Estimates, from a fitted model

Columns: ML-estimated band gap [electron volts]; ML-estimated atomic volume [Å³]
GeAg2HgS4 = 1.82 22.7
CdCsS3Sm = 3.11 28.8
Cs0.4K0.6SnCl3 = 3.38 31.6
MoFeLaO6 = 2.12 13.38
P7O5F11 (space group C2) = 6.59 16.84
Ba0.95Sr0.05TeMo2O9 = 3.11 14.16
PbAg4I6 = 2.23 33.6
CoBi2O6 = 0.97 12.60
HoCeS3 = 1.31 23.1
NiFeS2 = 0.42 15.44
Rb0.45Cs0.55PbI3 (space group Pnma) = 1.95 44.4
Fe4NiHgS8 = 0.48 17.54
Dy2Fe(SO)2 = 1.56 16.96
Ba3V2Se4S16 = 1.55 24.8
Be0.92Cd0.08ZnSn2As4 = 0.94 23.6
Ba2CsBF8 = 9.39 17.55